Estimates from a network trained on simulations for known or invented materials (not calculations).

compound  space group  case  theory  remark  result
interface of MgS₀.₃₇₅Te₀.₆₂₅ with Al₀.₈₁₂₅Ga₀.₁₈₇₅Sb on ZnTe(001)  -  -  ML-HSE06 + spin-orbit coupling  this method failed a lab check  valence band offset ΔEv (positive if lower in Al₀.₈₁₂₅Ga₀.₁₈₇₅Sb) -1.43 eV
Rb4ZrSe4  P42/nmc  -  ML-r2SCAN+rVV10  -  G 6.3 GPa
orthorhombic ZnHgCl₄  #65  (100)-oriented surface, from the bulk band edges  ML-HSE06  -  ionisation energy 8.32 eV
rhombohedral Ra₃Ru₂O₉  #166  (0001)-oriented surface  ML-r2SCAN  -  work function 4.03 eV
orthorhombic Ta₂Al₁₅Co₉Si₃Ru₂₁  #22  (011)-oriented surface  ML-r2SCAN  -  work function 4.60 eV
amorphous Al49Sb42La9 oxynitride with 23% N  -  -  an ML model of a learned potential  -  mass density ρm 4.50 g/cc
monoclinic Sc₂WC₃  #12  (010)-oriented surface  an ML model of the study of adsorption in HSE06 (starting from r2SCAN's structures)  -  OH adsorption energy (HSE06) -1.17 eV
orthorhombic CaGaO(BO₃)  #37  O vacancy, defect formation energy minimized over growth conditions  ML-r2SCAN with HSE06 band edges  further charges may be stable  formation energy with the Fermi level at midgap 1.22 eV